# Machine-learning estimates for known or invented materials (not calculations)

ML-DFT-HSE06 predicts that amorphous Ge31Ga5Se64 (remark: a learned potential made the glass) has an estimated gap without tail states of 2.13 eV.
ML-DFT-r2SCAN gives a-Si0.75Ti0.13Ta0.12O2.06 (remark: a learned potential made the glass) an estimated gap with tail states of 3.79 eV.
ML-r2SCAN+D3 gives a-Se0.91Sb0.09 (remark: a learned potential made the glass) an estimated gap without tail states of 1.40 eV.
ML-DFT-HSE06 predicts that a-Te0.6Sr0.4O1.6 (remark: a learned potential made the glass) has an estimated gap with tail states of 3.76 eV.